Estimated by a model fitted to DFT

Within ML-estimated r2SCAN+rVV10, cubic Rb₂Se(111) covered by cubic CeO₂(110) is found to have a work of separation of 0.47 J/m².
B2 SmRh(100) covered by Chevrel-phase Mo₃Te₄(101̄1) was studied in ML-estimated r2SCAN+rVV10, where its work of separation equals 2.31 J/m².
hexagonal CrSb(101̄0) covered by hexagonal Ru₂B₃(101̄2) was studied in ML-estimated r2SCAN+rVV10, where its work of separation equals 2.54 J/m².
Within ML-estimated r2SCAN+rVV10, Pm-3m HfIr3(100) on Pnma Sb2S3(101) (remark: this method failed a lab check: work of separation) is found to have a work of separation of 3.37 J/m².
Within ML-estimated r2SCAN+rVV10, Cu(001) on MoSi2(101) (molybdenum disilicide structure) (remark: this method has passed no lab check, and failed one on pairs that react) is found to have a work of separation of 3.31 J/m².
Within ML-estimated r2SCAN+rVV10, cubic GaSb(110) covered by cubic ZrB₁₂(110) (remark: this method failed a lab check: work of separation) is found to have a work of separation of 1.76 J/m².
Within ML-estimated r2SCAN+rVV10, hexagonal Zr₅Ge₃(101̄0) covered by tetragonal V₃B₂(201) is found to have a work of separation of 4.33 J/m².
cubic KHgF₃(100) covered by tetragonal Zr₃GeO₈(001) was studied in ML-estimated r2SCAN+rVV10, where its work of separation equals 1.33 J/m².
trigonal CaMg₂Sb₂(0001) covered by hexagonal MoTe₂(0001) was studied in ML-estimated r2SCAN+rVV10, where its work of separation equals 0.37 J/m².
rhombohedral YOF(0001) covered by trigonal SnSe₂(0001) was studied in ML-estimated r2SCAN+rVV10, where its work of separation equals 0.39 J/m².
P6/mmm SrAg5(10-10) on I41/a BaMoO4(101) was studied in ML-estimated r2SCAN+rVV10 (remark: this method failed a lab check: work of separation), where its work of separation equals 0.84 J/m².
Within ML-estimated r2SCAN+rVV10, P42/mnm MgF2(101) on Pnma ScAlO3(001) is found to have a work of separation of 1.19 J/m².
Within ML-estimated r2SCAN+rVV10, body-centered cubic Mo(111) covered by tetragonal TiGa₃(001) is found to have a work of separation of 4.21 J/m².
monoclinic Pt₆Si₅(001) covered by hexagonal LiPd(0001) was studied in ML-estimated r2SCAN+rVV10, where its work of separation equals 3.15 J/m².
Within ML-estimated r2SCAN+rVV10, cubic BaF₂(111) covered by cubic VH₂(110) (remark: this method failed a lab check: work of separation) is found to have a work of separation of 0.78 J/m².
P-3m1 NiTe2(0001) on R-3 BiI3(0001) was studied in ML-estimated r2SCAN+rVV10 (remark: this method failed a lab check: work of separation), where its work of separation equals 0.25 J/m².